Surrogate-model predictions

[surrogate r2SCAN+rVV10] Rh(001) in contact with B-terminated TiB2(0001) (remark: this method has passed no lab check, and failed one on pairs that react): work of separation = 5.77 J/m²
[surrogate r2SCAN+rVV10] cubic CoSi(100) on top of cubic Laves phase YRh2(111): work of separation = 3.35 J/m²
[surrogate r2SCAN+rVV10] Be(0001) in contact with S-terminated Ti2SC(0001) (remark: this method has passed no lab check, and failed one on pairs that react): work of separation = 1.5 J/m²
[surrogate r2SCAN+rVV10] tetragonal V3B2(100) on top of Pu2C3-type Y2C3(100): work of separation = 4.12 J/m²
[surrogate r2SCAN+rVV10] rhombohedral RbTbSe2(11-20) on top of tetragonal LaOF(001): work of separation = 0.98 J/m²
[surrogate r2SCAN+rVV10] P63/mmc Cd(0001) on P63/mmc AgAlO2(11-20) (remark: this method failed a lab check: work of separation): work of separation = 0.83 J/m²
[surrogate r2SCAN+rVV10] cubic LaSn3(100) on top of cubic NdSe(100): work of separation = 1.24 J/m²
[surrogate r2SCAN+rVV10] MgCu2-type NdPt2(111) on top of tetragonal SrCu2O2(100) (remark: this method failed a lab check: work of separation): work of separation = 2.15 J/m²
[surrogate r2SCAN+rVV10] Pm-3n Nb3Pt(111) on Cmc21 K2Se3(110) (remark: this method failed a lab check: work of separation): work of separation = 2.43 J/m²
[surrogate r2SCAN+rVV10] Au(111) on TiO2(001) (anatase structure) (remark: this method failed a lab check: a work of adhesion's change between two substrates): work of separation = 0.64 J/m²
[surrogate r2SCAN+rVV10] tetragonal Pd4S(100) on top of hexagonal Ru(10-10): work of separation = 4.1 J/m²
[surrogate r2SCAN+rVV10] orthorhombic RuGa2(010) on top of monoclinic Zn2V2O7(110): work of separation = 1.04 J/m²
[surrogate r2SCAN+rVV10] face-centered cubic Pt(110) on top of MgCu2-type HfMo2(110): work of separation = 5.76 J/m²
[surrogate r2SCAN+rVV10] tetragonal WSi2(001) on top of rhombohedral RbTbSe2(11-20) (remark: this method failed a lab check: work of separation): work of separation = 1.06 J/m²
[surrogate r2SCAN+rVV10] monoclinic LaTaO4(100) on top of cubic Cu3NbSe4(110): work of separation = 0.76 J/m²
[surrogate r2SCAN+rVV10] C2/m Ti8Se3(20-1) on P-6m2 LiPd(10-10): work of separation = 3.82 J/m²